# Output of a DFT surrogate for real and hypothetical materials

- Ti (P6/mmm), single strontium impurity atom: ML-r2SCAN solution enthalpy referenced to the pure solute element 3.41 eV
- Zn (P4132), single silicon impurity atom: ML-r2SCAN solution enthalpy referenced to the pure solute element 0.77 eV
- Ag (P63/mmc), dilute Ga solute: ML-r2SCAN solution enthalpy referenced to the pure solute element -0.06 eV
- In (Im-3m), single gallium impurity atom: ML-r2SCAN solution enthalpy referenced to the pure solute element 0.38 eV